# Estimates from a network trained on simulations for real and hypothetical materials (not first-principles results)

[ML-r2SCAN+rVV10 with HSE06 band edges] ZrSnS3 (space group Pnma, orthorhombic), substitutional chromium on the tin site, Δμ at the growth limit of lowest defect ΔH_f (remark: further charges may be stable): formation energy (E_F = E_g/2) = 1.08 eV
[ML-HSE06] Zn2AsN3 (space group Cmc2_1, orthorhombic): optical dielectric constant = 5.22
[ML-r2SCAN+rVV10] 1L-ZrSe3 on a Pt3Sn(111) electrode: work per unit area to rigidly separate the interface = 1.42 J/m²
[ML-r2SCAN] La2CrO6 (space group P2_12_12_1, orthorhombic) (remark: without LO-TO splitting): maximum zone-center phonon frequency (no LO-TO splitting) = 922 1/cm
[ML-r2SCAN+rVV10 with HSE06 band edges] tantalum(100)/bismuth triiodide (0001) Schottky contact (remark: this method failed a lab check): E_c − E_F at the interface = 0.24 eV
[ML-r2SCANh] BaHfWO6 (space group P2_12_12_1, orthorhombic): optical dielectric constant = 3.82
[ML-r2SCAN+rVV10] non-crystalline (SnO2)0.74(WO3)0.26 (remark: a learned potential made the glass): density (d) = 6.49 g/cm³
[ML-r2SCAN] LiScAg16Pd4Au4 (space group Cmmm, orthorhombic): formation energy = -0.15 eV atom⁻¹
[ML-r2SCAN] AgCd2LaS4 (space group I-42m, tetragonal), (001)-oriented surface, from the bulk band edges: VBM depth below vacuum = 5.73 eV
[ML-r2SCAN+rVV10] non-crystalline (In2O3)0.199(HfO2)0.358(SnO2)0.318(Nb2O5)0.126 (remark: a learned potential made the glass): Young modulus = 117 GPa
[ML-r2SCAN+rVV10 with HSE06 band edges] MgAg(100)/lithium iodide (110) Schottky contact (remark: this method failed a lab check): E_c − E_F at the interface = 2.06 eV
[ML-r2SCAN] Ga6Ni4BPd5 (space group P-4c2): shear modulus of elasticity = 46.5 GPa
[ML-r2SCAN+rVV10 with HSE06 band edges] Au(111) on WO3(010) (monoclinic tungsten trioxide structure): E_c − E_F at the interface = 0.19 eV
[an ML model of the study of a defect (r2SCAN+rVV10, against HSE06's band edges)] Hg2CdTe2S (space group Cmc2_1, orthorhombic), interstitial copper (remark: further charges may be stable): defect formation energy for a midgap Fermi level, minimized over the allowed atomic chemical potentials = 0.43 eV
[ML-r2SCAN with HSE06 band edges] GdCsO2 (space group R-3m, rhombohedral), cesium self-interstitial (remark: further charges may be stable): (+/0) defect level above the top of the valence band = 4.14 eV
[ML-r2SCAN+rVV10 with HSE06 band edges] 1L-SnO on an aluminum(110) electrode (remark: this method failed a lab check): E_c − E_F at the interface = 1.63 eV
[ML-r2SCAN+rVV10 with HSE06 band edges] Ta2Se(001)/boron arsenate (100) Schottky contact (remark: this method failed a lab check): E_c − E_F at the interface = 0.52 eV
[ML-r2SCAN] Al2GeO5 (space group C2/c, monoclinic), (10-1)-oriented surface: VBM depth below vacuum = 7.47 eV
[ML-vdW-DF3-opt2] MgFeSb (space group P4/nmm, tetragonal): formation energy = -0.15 eV atom⁻¹
[ML-r2SCAN] Li5BiS4 (space group Immm, orthorhombic), evaluated at temperature T = 300 K: lattice thermal conductivity κ_l in the absence of isotopic disorder = 2.51 W/(m K)
[ML-r2SCAN with HSE06 band edges] europium disilicide–O-terminated diamond(110) interface (remark: this method failed a lab check): E_c − E_F at the interface = 2.14 eV
[ML-HSE06 + SOC] indium arsenide–In0.8125Al0.1875As0.6875P0.3125 heterointerface on MgS0.25Te0.75(001) (remark: this method failed a lab check): VBO (InAs − In0.8125Al0.1875As0.6875P0.3125) = 0.09 eV
[ML-r2SCAN+rVV10 with HSE06 band edges] As2S3 (space group P-1, triclinic), substitutional tellurium on the sulfur site (remark: further charges may be stable): (0/−) defect level above the top of the valence band = 2.28 eV
[ML-r2SCAN] largely disordered CdZr on amorphous SiO2 (remark: a learned potential made the glass): unrelaxed W_ad = 1.52 J/m²